Rough figures, taken from calculations and perturbed at random

approximate HSE06 predicts that Sb vacancy in zinc-blende GaSb (F-43m) (remark: v_Sb(-1) can rearrange into a lower defect; v_Sb can rearrange into a lower defect) has a (-1/+1) CTL above the VBM of 0.28 eV.
approximate HSE06 predicts that silver replacing zinc neighboring nitrogen replacing oxygen in wurtzite zinc oxide (P63mc) has a (-1/0) CTL above the VBM of 1.49 eV.
approximate HSE06 predicts that an oxygen-site vacancy neighboring a titanium-site vacancy in rutile titanium dioxide (P42/mnm) (remark: sensitive to the host's soft mode; the host may rearrange around v_O–v_Ti(+1)) has a (-2/+1) CTL above the VBM of 1.22 eV.
approximate HSE06 gives N on O's site next to Zr on Si's site in α-quartz SiO2 (P3221) a (-1/0) CTL above the VBM of 3.18 eV.
approximate HSE06 gives aluminum replacing silicon neighboring nitrogen replacing oxygen in zircon-type hafnium silicate a (-2/-1) CTL above the VBM of 3.88 eV.
approximate HSE06 predicts that Cl on Se's site next to a vacancy of Zn in zinc-blende ZnSe (F-43m) (remark: the host may rearrange around Cl_Se–v_Zn(+1)) has a (-1/+1) CTL above the VBM of 1.01 eV.
approximate HSE06 gives scandium replacing hafnium neighboring silicon replacing hafnium in monoclinic hafnium oxide a (-1/0) CTL above the VBM of 1.18 eV.
approximate HSE06 gives hafnium replacing gallium neighboring nitrogen replacing oxygen in monoclinic gallium oxide a (0/+1) CTL above the VBM of 1.8 eV.
approximate HSE06 predicts that C on O's site next to N on O's site in HfZrO4 (Pc) (an ordered alloy) (remark: a level of C_O–N_O may be missing) has a (0/+1) CTL above the VBM of 4 eV.
approximate HSE06 predicts that boron replacing silicon neighboring an oxygen-site vacancy in Si2N2O (disilicon dinitride oxide) (Cmc21) has a (0/+1) CTL above the VBM of 3.13 eV.
approximate HSE06 gives carbon replacing aluminum neighboring an oxygen interstitial in alpha-alumina a (+1/+2) CTL above the VBM of 1.75 eV.
approximate HSE06 predicts that antimony replacing silicon neighboring the fluorine interstitial in zinc-blende Si0.5Ge0.5 (F-43m) (ordered arrangement of the alloy atoms) (remark: Sb_Si–F_i(+2) can rearrange into a lower defect; at or just beyond a band edge in HSE06) has a (0/+2) CTL above the VBM of -0.08 eV.
approximate HSE06 gives gallium replacing indium neighboring the fluorine interstitial in bixbyite indium oxide (Ia-3) (remark: Ga_In–F_i can rearrange into a lower defect) a (-1/0) CTL above the VBM of 1.71 eV.
approximate HSE06 gives silicon on the nitrogen site neighboring silicon on the nitrogen site in beta-silicon nitride a (0/+2) CTL above the VBM of 1.35 eV.
approximate HSE06 gives a lanthanum-site vacancy neighboring the hydrogen interstitial in A-lanthanum oxide (remark: the host may rearrange around v_La–H_i(+1); the host may rearrange around v_La–H_i(0)) a (0/+1) CTL above the VBM of 0.78 eV.
approximate HSE06 predicts that hafnium replacing yttrium neighboring silicon replacing yttrium in cubic yttrium oxide (Ia-3) has a (-2/-1) CTL above the VBM of 6.07 eV.
approximate HSE06 gives a boron-site vacancy in zinc-blende boron arsenide a (-3/-2) CTL above the VBM of 1.7 eV.
approximate HSE06 gives Zn on Cu's site next to interstitial H in Cu2O (Pn-3m) a (-1/0) CTL above the VBM of 1.73 eV.
approximate HSE06 gives aluminum replacing gallium neighboring a gallium-site vacancy in wurtzite gallium nitride (P63mc) a (-3/-2) CTL above the VBM of 2.69 eV.
approximate HSE06 gives an arsenic-site vacancy in zinc-blende gallium arsenide (F-43m) (remark: v_As can rearrange into a lower defect) a (+1/+3) CTL above the VBM of 0.31 eV.
approximate HSE06 predicts that aluminum replacing magnesium neighboring scandium replacing magnesium in MgO (magnesium oxide) (Fm-3m) (remark: at or just beyond a band edge in HSE06) has a (0/+1) CTL above the VBM of 6.75 eV.
approximate HSE06 predicts that Mo on W's site next to a vacancy of W in 2H-WSe2 (P63/mmc) (remark: at or just beyond a band edge in HSE06) has a (0/+1) CTL above the VBM of 0.14 eV.
approximate HSE06 predicts that fluorine replacing carbon neighboring phosphorus replacing silicon in 4H-silicon carbide has a (0/+1) CTL above the VBM of 2.5 eV.
approximate HSE06 predicts that boron replacing aluminum neighboring a nitrogen interstitial in wurtzite aluminum nitride has a (-1/0) CTL above the VBM of 3.19 eV.